A machine-learned model estimated all of the following values to approximate the stated functional; they are not calculations or measurements. Some random noise has been added.

Going by estimated r2SCAN, the minimum segregation energy (interface minus semiconductor interior, at the most favourable site) for an extra Zr atom between lattice sites at the interface of Ge(001) with an overlayer of W (remark: an idealized interface) should be -2.5 eV.
Our estimated r2SCAN estimate of the energy of segregation (dopant at the optimal interface site minus dopant in the semiconductor) for an interface between Mg and SiGe(110) containing an extra Co atom between lattice sites (remark: an idealized interface) is about -1.7 eV.
The estimated r2SCAN number for the bulk-to-interface transfer energy (dopant energy at the best interface site minus that in the semiconductor) of one B atom in place of a host Ge atom at the Pt (fcc)/Ge(110) interface (remark: an idealized interface) is -0.3 eV.
The value we adopt for the estimated r2SCAN segregation energy per dopant atom of an interface between amorphous TaYO4 and Si(001) containing the Mg-on-Si substitution (remark: an idealized interface; a learned potential made the glass) is -2.2 eV.
In the case of a substitutional In atom at an interface site in the C49-TiSi2 (C49)/Ge(110) stack (remark: an idealized interface), the segregation energy (negative when the best interface site is more stable than a site inside the semiconductor) from estimated r2SCAN is about -0.6 eV.
For the segregation energy (negative when the best interface site is more stable than a site inside the semiconductor) for one Au atom in an interstitial position at the buried interface of V3Rh-covered Ge(111) (remark: an idealized interface), the estimated r2SCAN value is -3.2 eV.
Estimated r2SCAN predicts the minimum segregation energy (interface minus semiconductor interior, at the most favourable site) for substitutional Be at the interface between V3Ge and Si(110) (remark: an idealized interface) to be about -1.5 eV.
Q: What is the estimated r2SCAN segregation energy (energy change on moving the dopant from inside the semiconductor to its most stable interface site) for an extra W atom between lattice sites at the boundary between Si(001) and a film of ZrNi3 (remark: an idealized interface)? A: -1.71 eV.
